| Compound | Symmetry | Method | Mean sound speed [km s⁻¹] |
|---|---|---|---|
| OsIrZn2 | Pmmn | ML-r2SCAN meta-GGA | 2.7 |
| NaCo5Si2H5 | P63/mmc | ML-r2SCAN meta-GGA | 3.5 |
| La3FePd3Ge2 | P-62m | ML-r2SCAN meta-GGA | 2.1 |
| Ti3Sb4O12 | I-43d | ML-r2SCAN+U | 2.7 |